ML estimates for possibly hypothetical materials (not simulated directly):

[ML-r²SCAN + SOC] PaYBa2O6 (space group Fm-3m, no. 225): r²SCAN bandgap including SOC = 3.51 eV